Machine-learning estimates, not calculations

| crystal | functional | remark | work of separation [J/m²] |
|---|---|---|---|
| cubic TbZn(100)/orthorhombic ditungsten carbide (111) interface | estimated r2SCAN+rVV10 | - | 4.05 |
| rhombohedral strontium cyanamide (01-12)/cubic YNiSb(110) interface | estimated r2SCAN+rVV10 | - | 1.06 |
| R-3 ZnSnF6(01-12) on P63mc GaN(11-20) | estimated r2SCAN+rVV10 | - | 1.5 |
| cubic Ba3SnO(110)/tetragonal HgCdTe2(112) [zincblende (110)] interface | estimated r2SCAN+rVV10 | this method failed a lab check: work of separation | 1.13 |
| P42/mnm MoO2(100) on R-3c CaCO3(10-14) | estimated r2SCAN+rVV10 | this method failed a lab check: work of separation | 0.81 |
| rhombohedral antimony(01-15)/hexagonal rhenium(0001) interface | estimated r2SCAN+rVV10 | - | 2.21 |
| Fm-3m Co2MnGe(110) on Pnma PtSi(101) | estimated r2SCAN+rVV10 | - | 3.25 |
| orthorhombic titanium monosilicide (110)/orthorhombic CaPtO3(110) interface | estimated r2SCAN+rVV10 | this method failed a lab check: work of separation | 4.58 |
| tetragonal Cr5B3(101)/cubic lithium fluoride (100) interface | estimated r2SCAN+rVV10 | this method failed a lab check: work of separation | 0.65 |
| cubic Co2MnSi(111)/tetragonal titanium trialuminide (112) interface | estimated r2SCAN+rVV10 | - | 3.9 |
| orthorhombic Ir2Si(100)/orthorhombic distrontium silicide (001) interface | estimated r2SCAN+rVV10 | this method failed a lab check: work of separation | 2.58 |
| β-YF3-structured yttrium fluoride (001)–titanium nitride (001) interface | estimated r2SCAN+rVV10 | this method failed a lab check: a work of adhesion's change between two substrates | 1.02 |